Machine-learning estimates, not calculations

Calculations on a Fm-3m Rb2O(111)/Pnma SrZrO3(010) stack with ML-estimated r2SCAN+rVV10 yield a work of separation of 1.35 J/m².
Calculations on a P-3m1 BaMg2Sb2(0001)/P2_12_12_1 BeO2H2(101) stack with ML-estimated r2SCAN+rVV10 yield a work of separation of 0.7 J/m².
Calculations on a P-6m2 WC(11-20)/P-3m1 PtSe2(0001) stack with ML-estimated r2SCAN+rVV10 yield a work of separation of 1.38 J/m².
Calculations on a Fm-3m TbAs(100)/Pm-3m YPd3(100) stack with ML-estimated r2SCAN+rVV10 yield a work of separation of 2.75 J/m².